Rough figures, taken from calculations and perturbed at random.

Based on approximate r²SCAN+rVV10 with HSE06 band edges, the conduction band offset of RbDyO2 with respect to InGaSb2 for a RbDyO2(0001)/InGaSb2(112) [zincblende (110)] junction (remark: 4f levels left out) is estimated at 4.66 eV.
The table lists the approximate r²SCAN+rVV10 with HSE06 band edges conduction band offset of CdSe with respect to La2Hf2O7 for F-43m CdSe(110) on Fd-3m La2Hf2O7(110) as -2.9 eV.
The conduction band offset of Bi2Se3 with respect to BaSb2O6 for a Bi2Se3(0001)/BaSb2O6(11-20) junction, according to approximate r²SCAN+rVV10 with HSE06 band edges, is about -2.00 eV.
The approximate r²SCAN+rVV10 with HSE06 band edges prediction for the conduction band offset of CuCrO2 with respect to KMgH3 of a CuCrO2(01-12)/KMgH3(110) junction is 0.31 eV.
In the case of a CuInTe2(110)/KTbS2(10-14) junction (remark: 4f levels left out), the conduction band offset of CuInTe2 with respect to KTbS2 from approximate r²SCAN+rVV10 with HSE06 band edges is about -0.34 eV.
The conduction band offset of InGa3N4 with respect to SrCN2 that approximate r²SCAN+rVV10 with HSE06 band edges assigns to an InGa3N4(010) [wurtzite (11-20)]/SrCN2(01-12) junction is about -1.77 eV.
The approximate r²SCAN+rVV10 with HSE06 band edges conduction band offset of MnSe with respect to Na3PaF8 for Fm-3m MnSe(100) on I4/mmm Na3PaF8(001) is 1.20 eV.
Within approximate r²SCAN+rVV10 with HSE06 band edges, the conduction band offset of CuPN2 with respect to ZnSe2 for a CuPN2(101)/ZnSe2(100) junction comes to about 0.9 eV.
